Surrogate-model predictions

surrogate r²SCAN+rVV10 gives YCo5(0001) (P6/mmm) on top of ScPd3(111) (Pm-3m) a W_sep of 3.81 J/m2.
surrogate r²SCAN+rVV10 predicts that ZrIr3(110) (Pm-3m) on top of TiAl(101) (P4/mmm) has a W_sep of 5.27 J/m2.
surrogate r²SCAN+rVV10 gives Hf2S(0001) (P63/mmc) on top of RbPrSe2(0001) (R-3m) (remark: this method failed a lab check: work of separation) a W_sep of 0.58 J/m2.
surrogate r²SCAN+rVV10 predicts that TiAl(101) (P4/mmm) on top of NaLuS2(0001) (R-3m) (remark: this method failed a lab check: work of separation) has a W_sep of 0.49 J/m2.
surrogate r²SCAN+rVV10 gives Ti3AlN(100) (Pm-3m) on top of ZrB2(10-11) (P6/mmm) a W_sep of 3.4 J/m2.
surrogate r²SCAN+rVV10 gives Au(110) (Fm-3m) on top of LaMg2(111) (Fd-3m) a W_sep of 3.32 J/m2.
surrogate r²SCAN+rVV10 gives YAg(100) (Pm-3m) on top of SrNbO3(010) (Pnma) a W_sep of 2.21 J/m2.
surrogate r²SCAN+rVV10 gives TaTe4(100) (P4/mcc) on top of Co2MnSi(111) (Fm-3m) a W_sep of 2.12 J/m2.
surrogate r²SCAN+rVV10 predicts that YP(100) (Fm-3m) on top of HgPo(100) (Fm-3m) has a W_sep of 0.89 J/m2.
surrogate r²SCAN+rVV10 gives YRh2(110) (Fd-3m) on top of MoS2(0001) (P63/mmc) (remark: this method failed a lab check: work of separation) a W_sep of 1.69 J/m2.
surrogate r²SCAN+rVV10 gives ThIr5(10-10) (P6/mmm) on top of MgAg(100) (Pm-3m) a W_sep of 3.68 J/m2.
surrogate r²SCAN+rVV10 gives Pm-3n Mo3Si(100) on I4/mmm MoSi2(001) a W_sep of 4.23 J/m2.
surrogate r²SCAN+rVV10 gives Ta(110) (Im-3m) on top of CuCrO2(1-102) (R-3m) (remark: this method failed a lab check: work of separation) a W_sep of 2.99 J/m2.
surrogate r²SCAN+rVV10 gives Ce(111) on Pd-ended PdCoO2(0001) (delafossite structure) (remark: this method has passed no lab check, and failed one on pairs that react) a W_sep of 4.84 J/m2.
surrogate r²SCAN+rVV10 predicts that MgGeN2(100) (Pna21) on top of CaO(100) (Fm-3m) has a W_sep of 1.24 J/m2.
surrogate r²SCAN+rVV10 gives Mg2Si(110) (Fm-3m) on top of SrN2O6(110) (Pa-3) a W_sep of 1.56 J/m2.
surrogate r²SCAN+rVV10 predicts that P21/m V2O5(001) on Fd-3m ZnAl2S4(111) has a W_sep of 0.86 J/m2.
surrogate r²SCAN+rVV10 gives I4/mmm WSi2(001) on Cmcm YSi(111) a W_sep of 2.43 J/m2.
surrogate r²SCAN+rVV10 gives W(110) (Im-3m) on top of Ga(100) (Cmce) a W_sep of 3.49 J/m2.
surrogate r²SCAN+rVV10 gives HfN(100) (Fm-3m) on top of YSe(100) (Fm-3m) a W_sep of 0.92 J/m2.
surrogate r²SCAN+rVV10 predicts that Sc5Ge3(10-10) (P63/mcm) on top of La2O2Se(01-11) (P-3m1) (remark: this method failed a lab check: work of separation) has a W_sep of 1.51 J/m2.
surrogate r²SCAN+rVV10 predicts that KSmS2(10-11) (R-3m) on top of Cu2ZnGeS4(110) (I-42m) has a W_sep of 0.6 J/m2.
surrogate r²SCAN+rVV10 gives Pm-3m RuAl(100) on Pm-3m ZrRu(100) a W_sep of 5.51 J/m2.
surrogate r²SCAN+rVV10 gives Pd3B(001) (Pnma) on top of Bi(01-12) (R-3m) a W_sep of 1.82 J/m2.